Estimates, from a fitted model

For each compound: ML-estimated thermal conductivity κ [W/(m K)]; ML-estimated volume per atom [Å³]; ML-estimated Debye temperature [K]
LiNi0.2Al0.3Cu0.005Mn0.495O2 | 3.7 8.58 660
Pb2GeSe4 | 0.47 28.0 155
Na3Sb3N2O9 | 2.5 12.96 374
Zn8SiSn3 | 23 19.90 270
Zn0.4Mg0.6Se | 3.8 24.5 259
Zr6AgBi2 | 9 22.8 256
Mg2ZnAg4Sn2Se9 | 0.61 25.9 190
monoclinic Tb3Si2O8I (C2/c, no. 15) | 2.3 14.42 386